Read every value below as a machine-learned estimate of what the stated method would give, not as a calculation or measurement. Some random noise has been added.

Within surrogate HSE06, the sequential binding energy (energy with which the preformed neutral cluster holds one further neutral interstitial) for the vacancy-dopant cluster Sb3V in silicon after capturing a single Mn interstitial comes to 2.1 eV.
Density functional theory with surrogate HSE06 puts the defect-pair binding energy (all species neutral, positive for attraction) for the 1NN complex of one Fe atom in place of a host Ge atom with Nb substituting for Si in SiGe (F-43m) at 2.7 eV.
The short answer is that the surrogate HSE06 pair binding energy (neutral charge states, negative if unbound) for the 1NN complex of substitutional Ni on the Ge site with Al at an interstitial site in SiGe, ordered as zinc blende (the real alloy is random) is 3.1 eV.
The pair dissociation energy (energy needed to split the neutral pair into isolated neutral defects) obtained with surrogate HSE06 for a vacant lattice site paired with the Mo-on-Si substitution at nearest-neighbour distance in Si (Fd-3m) is 2.79 eV.
We consider the defect in Ge made by adding an extra W atom between lattice sites to a vacancy decorated with four Si on adjacent substitutional sites (remark: all defects neutral), for which the surrogate HSE06 interstitial trapping energy is 4.27 eV.
Surrogate HSE06 predicts the pair binding energy for the first-neighbour pair formed by Ag at an interstitial site and Ga occupying one Ge site in Ge (remark: all defects neutral) to be 1.04 eV.
The surrogate HSE06 prediction for the interstitial binding energy (relative to the existing neutral cluster and a distant neutral interstitial, positive if bound) of the O_i defect added to a vacant site bordered by one Ge in substitutional positions in Si (Fd-3m) is 2.4 eV.
Evaluating the association energy (energy released on pairing, with all species neutral) for a complex of interstitial Pd and Ag on the Ge sublattice at nearest-neighbour separation in SiGe (F-43m) with surrogate HSE06 gives about 1.8 eV.
In the surrogate HSE06 description of the Nb interstitial bound to a single S4V defect in germanium (remark: all defects neutral), the interstitial trapping energy is about 2.3 eV.
The predicted binding energy (cost of moving the two defects far apart, all species neutral) for substitutional In directly beside Li at an interstitial site in germanium, using surrogate HSE06, is about 1.6 eV.
